# Neural-network predictions for possibly hypothetical materials

When trigonal AlZnNOF6 in P3 is calculated with ML-r²SCAN+U (remark: without LO-TO splitting), the maximum zone-center phonon frequency (no LO-TO splitting) is 1907 cm⁻¹.
When CaGe2 in Pnma is calculated with ML-DFT (r2SCAN) (remark: without LO-TO splitting), the maximum zone-center phonon frequency (no LO-TO splitting) is 268 cm⁻¹.
We ran ML-hybrid DFT (HSE06) on triclinic Sn4Ag2Al2GeSe9 in P-1 (remark: without LO-TO splitting) and found that its maximum zone-center phonon frequency (no LO-TO splitting) is 374 cm⁻¹.
We ran ML-DFT (r2SCAN) on MgAl2PbO5 in I4/m (remark: without LO-TO splitting) and found that its maximum zone-center phonon frequency (no LO-TO splitting) is 886 cm⁻¹.
We ran ML-r²SCAN+rVV10 on CsBS2 in R-3c (remark: without LO-TO splitting) and found that its maximum zone-center phonon frequency (no LO-TO splitting) is 976 cm⁻¹.
When monoclinic InPdSr2O6 in P21/c is calculated with ML-DFT (r2SCAN) (remark: without LO-TO splitting), the maximum zone-center phonon frequency (no LO-TO splitting) is 661 cm⁻¹.
When orthorhombic Fe3CeO4F4 in Pnnm is calculated with ML-r²SCAN+U (remark: without LO-TO splitting), the maximum zone-center phonon frequency (no LO-TO splitting) is 688 cm⁻¹.
We ran ML-r²SCAN+D4 on triclinic Nb4Se3SO18 in P1 (remark: without LO-TO splitting) and found that its maximum zone-center phonon frequency (no LO-TO splitting) is 1109 cm⁻¹.
When rhombohedral RhEuBa3O6 in R-3c is calculated with ML-DFT (r2SCAN) (remark: without LO-TO splitting), the maximum zone-center phonon frequency (no LO-TO splitting) is 530 cm⁻¹.
When tetragonal SnHgRb2Se4 in I-42m is calculated with ML-r²SCAN+rVV10 (remark: without LO-TO splitting), the maximum zone-center phonon frequency (no LO-TO splitting) is 240 cm⁻¹.
We ran ML-hybrid DFT (HSE06) on monoclinic PtMgS2O7 in P2/c (remark: without LO-TO splitting) and found that its maximum zone-center phonon frequency (no LO-TO splitting) is 1231 cm⁻¹.
We ran ML-r²SCAN+U on rhombohedral FeMn2Li6O6 in R32 (remark: without LO-TO splitting) and found that its maximum zone-center phonon frequency (no LO-TO splitting) is 623 cm⁻¹.